These notes report only estimates from a machine-learned model of what the named methods would give, not calculations or measurements. Some random noise has been added.

The interfacial work of separation (both surfaces relaxed, impurity retained by the one that binds it more strongly) that ML-predicted r²SCAN+rVV10 assigns to the Ag (111)/rock salt-structured TaN (001) interface with an amount of B equivalent to 0.38 ML (remark: this method has passed no lab check, and failed one on pairs that react) is 2.25 J/m².
The predicted relaxed film-substrate work of separation for an overlayer of Ag (001) on SnO₂ (101) with 6.1 atoms/nm² of H at the buried interface (remark: not checked against measurements), using ML-predicted r²SCAN, is 0.6 J/m².
For the Ca (001)/β-gallia-structured Ga₂O₃ (100) interface after the addition of 2.3 atoms of Al per square nanometre (remark: this method failed a lab check: a work of adhesion's change between two substrates), the ML-predicted r²SCAN+rVV10 relaxed interfacial work of separation is 1.57 J/m².
With the ML-predicted r²SCAN functional, the work of adhesion (energy per area to part the interface into relaxed surfaces, leaving the impurity where the energy is lower) for the Ta (110)/Ti-terminated Ti₂AlN (0001) junction incorporating 7.8 H atoms per square nanometre (remark: not checked against measurements) works out to about 3.70 J/m².
[ML-predicted r²SCAN+rVV10] The work of separation (relaxed, with the impurity staying on whichever surface gives the lower energy) for Rh (111)/CoSi (001) with an amount of Ti equivalent to 1/4 ML between film and substrate (remark: this method has passed no lab check, and failed one on pairs that react) is about 3.80 J/m².
Evaluating the work of separation for a layer of Tl (0001) on a substrate of β-gallia-structured Ga₂O₃ (100) with Si at 1.07 monolayer coverage sandwiched between them (remark: this method failed a lab check: a work of adhesion's change between two substrates) with ML-predicted r²SCAN+rVV10 gives 0.61 J/m².
The predicted relaxed work of separation for the interface between NiAl (110) and ReB₂ (10-10) containing F at a dose of 1.2e15 cm^-2 (remark: not checked against measurements), using ML-predicted r²SCAN, is 0.5 J/m².
Within the ML-predicted r²SCAN+rVV10 approximation, the work of separation for the TiN (001)/AlF₃ (01-12) junction incorporating S at 0.20 monolayer coverage (remark: this method failed a lab check: a work of adhesion's change between two substrates) takes the value about 0.5 J/m².
